Surrogate-model predictions

With ML-r2SCAN, we obtain for the interstitial Ge atom [0] in TiO2 (I41/amd) (anatase) a rate-limiting migration barrier of 1.04 eV.

Calculations on the As_O-Ta_Hf complex in monoclinic HfO2 with ML-HSE06 yield a binding energy (positive if they attract) (Fermi level at the conduction band's bottom) of 0.44 eV.

Calculations on mobile interstitial P with charge +5 in AlN (wurtzite) with ML-r2SCAN yield a migration barrier of 2.85 eV.

With surrogate HSE06, we obtain for a single Fe interstitial directly beside the F interstitial in monoclinic ZrO2 (P21/c) (remark: shallow levels aren't counted) a +2/+1 charge-state transition energy above the VBM of 1.86 eV.

With ML-predicted HSE06, we obtain for Ge replacing a Sc atom next to a Be interstitial in cubic Sc2O3 (remark: shallow levels aren't counted) a transition level above valence band (+1/-1) of 4.64 eV.

Calculations on a nearest-neighbor pair of an extra, interstitial beryllium atom and magnesium in place of one cerium atom in ceria (CeO2) with ML-predicted HSE06 yield a complex binding energy for total charge +2 of 0.94 eV.

Calculations on Cl on C's site next to interstitial Cu in 4H-SiC with surrogate HSE06 yield an energy released by the reaction Cl_C(0) + Cu_i(0) → Cl_C–Cu_i(0) of 1.69 eV.

Calculations on an extra Be atom between lattice sites adjacent to the Hf-on-Zn substitution in cubic ZnS with ML-HSE06 yield a pair binding energy (Hf_Zn(+1) + Be_i(0) → Hf_Zn–Be_i(+1)) of 0.63 eV.

With estimated HSE06, we obtain for the 1NN complex of Fe on the Al sublattice with Si on the Al sublattice in sapphire (Al2O3) a reaction energy gain for Fe_Al(0) + Si_Al(+1) → Fe_Al–Si_Al(+1) of 0.09 eV.

Calculations on Al at a site normally held by Hf with the P-on-O substitution as its nearest neighbour in Hf0.5Zr0.5O2 in hafnia's polar orthorhombic form, with Hf and Zr in alternate (001) planes with ML-predicted HSE06 (remark: shallow levels aren't counted) yield a +4/+2 level relative to the VBM of 2.48 eV.

With ML-predicted r2SCAN, we obtain for N-site Cu with an adjacent N vacancy in ZrN (Fm-3m) (rock-salt) a migration barrier of 3.61 eV.

Calculations on interstitial Cr next to interstitial Cr in diamond cubic Si with ML-estimated HSE06 yield an energy gain upon Cr_i(0) + Cr_i(+1) → Cr_i–Cr_i(+1) of 0.83 eV.

With ML-predicted HSE06, we obtain for a beryllium atom at an interstitial site paired with a lithium interstitial in rock-salt MgO a pair binding energy for a Fermi level at mid-gap of -0.69 eV.

With ML-HSE06, we obtain for interstitial Bi atoms, q = -1 in HfSiO4 (I41/amd) (zircon-type) a hopping barrier for long-range diffusion of 0.58 eV.

Calculations on one Sr atom in place of a host Si atom with interstitial Li as its nearest neighbour in α-quartz SiO2 with ML-predicted HSE06 yield a binding energy with the Fermi level at the conduction band's bottom of 0.83 eV.

With ML-HSE06, we obtain for the Be_Si-Co_i pair in SiGe, ordered as zinc blende (the real alloy is random) a Fermi-level-dependent binding energy at mid-gap of 0.95 eV.

With estimated HSE06, we obtain for S on O's site next to interstitial H in bixbyite In2O3 a binding energy of the +1 complex of 0.15 eV.

With ML-estimated r2SCAN, we obtain for Cl hopping via vacancies in GaAs (F-43m) (zinc-blende, on As's site, paired with a vacancy of As, charge -1) a migration enthalpy of 2.79 eV.

Calculations on bismuth substituting for germanium next to zinc substituting for germanium in α-Ge with estimated HSE06 yield an equilibrium binding energy at mid-gap of 0.8 eV.

With ML-predicted HSE06, we obtain for a nearest-neighbor pair of a Li interstitial and interstitial H in α-SnO (P4/nmm) a binding energy (positive if they attract) (Fermi level at the valence band's top) of -0.03 eV.

With ML-predicted HSE06, we obtain for one Sc atom in place of a host B atom with Na at a site normally held by B as its nearest neighbour in cubic BN a charge-conserving binding energy for Na_B(-1) + Sc_B(0) → Na_B–Sc_B(-1) of 0.71 eV.

Calculations on a nearest-neighbor pair of interstitial O and Ca substituting for Al in zinc-blende AlAs with ML-predicted HSE06 yield a binding energy, neutral complex from neutral partners of 0.43 eV.

With ML-estimated HSE06, we obtain for Ag on Si's site next to Ta on Si's site in sinoite (Si2N2O) a fixed-charge binding energy for Ag_Si(-3) + Ta_Si(+1) → Ag_Si–Ta_Si(-2) of 2.42 eV.

With surrogate HSE06, we obtain for the Mn interstitial with the Mg_C substitutional defect as its nearest neighbour in C (Fd-3m) a binding energy with pair and constituents neutral of 6.69 eV.